Estimates, from a fitted model

For each compound: ML-estimated Debye temperature [K]; ML-estimated volume per atom [Å³ per atom]; ML-estimated heat of formation [eV/atom]
AgB3As2Se2 = 299, 17.3, -0.08
HfCu3S4 = 260, 19.0, -0.88
AgH3BrCl3 = 150, 19.3, -0.64
cubic Ne0.92B0.08 [No. 225] = 135, 16.5, -1.44
LaCu0.9312Ni0.0388Sb2 = 231, 25, -0.80
SiNiBiO6 = 465, 10.9, -1.65
MnPtS = 230, 17.0, -0.68
Nb0.3Ru1.7 = 478, 14.2, -0.12